Machine-learning estimates, not calculations

β-Ga2O3 (space group C2/m), Li on the Ga sublattice and La at a site normally held by Ga on neighbouring sites
functional: ML-predicted HSE06
complex binding energy for total charge -2: 0.31 eV

monoclinic ZrO2, Ga on O's site next to Si on Zr's site
functional: ML-predicted HSE06
remark: shallow levels aren't counted
ε(+3/+1) measured down from the conduction band edge: 2.37 eV

bixbyite In2O3, nearest-neighbour pair of Ge substituting for In and a single Ag atom replacing In
functional: estimated HSE06
pair binding energy at total charge 0: 0.68 eV

α-GaN, nearest-neighbor pair of lanthanum replacing a gallium atom and a Hf_Ga substitution
functional: surrogate HSE06
reaction energy gain for Hf_Ga(+1) + La_Ga(0) → Hf_Ga–La_Ga(+1): 0.12 eV

A-La2O3, As on O's site next to Zr on La's site
functional: ML-HSE06
remark: shallow levels aren't counted
ε(+1/0) referenced to the valence band edge: 2.49 eV

HfZrO4 (space group Pc), In on the Hf site beside substitutional Al on the Zr sublattice, an ordered alloy
functional: estimated HSE06
energy lowering upon pairing, Al_Zr(+1) + In_Hf(0) → Al_Zr–In_Hf(+1): 1.21 eV

diamond cubic Si (space group Fd-3m), Ga on Si's site next to Se on Si's site
functional: estimated HSE06
energy released by the reaction Ga_Si(-1) + Se_Si(+2) → Ga_Si–Se_Si(+1): 1.41 eV

α-Al2O3, first-neighbour pair formed by the Be-on-Al substitution and an empty Al lattice site
functional: estimated HSE06
fixed-charge binding energy for Be_Al(0) + v_Al(+1) → Be_Al–v_Al(+1): 1.05 eV

zinc-blende InP, Ga on P's site next to interstitial C
functional: ML-estimated HSE06
remark: shallow levels aren't counted
E(+1/0) − E_VBM: 0.42 eV

monoclinic HfO2 (space group P21/c), phosphorus substituting for oxygen next to tin on the hafnium site
functional: ML-predicted HSE06
charge-neutral pair binding energy: 0.69 eV

beta-Si3N4 (space group P63/m), complex of B replacing a Si atom and Sn replacing a Si atom
functional: surrogate HSE06
binding energy (positive if they attract) (B_Si(-1) + Sn_Si(-2) → B_Si–Sn_Si(-3)): -0.59 eV

zincite (ZnO), 1NN complex of one Sn atom in place of a host Zn atom with S occupying one O site
functional: ML-estimated HSE06
binding energy of the 0 complex: -0.01 eV

Y3Al5O12 (space group Ia-3d), +1 state of the interstitial Ga atom, garnet
functional: ML-estimated r2SCAN
migration barrier: 0.71 eV

rutile SnO2, 1NN complex of the Ca-on-Sn substitution with Zr on the Sn sublattice
functional: estimated HSE06
remark: shallow levels aren't counted
E(+1/0) − E_VBM: 0.39 eV

wurtzite AlN (space group P63mc), C_i-Co_i pair
functional: estimated HSE06
binding energy with pair and constituents neutral: 2.93 eV

zinc-blende BAs, Mg_B-Be_i pair
functional: estimated HSE06
remark: shallow levels aren't counted
0/-1 charge-state transition energy above the VBM: 0.18 eV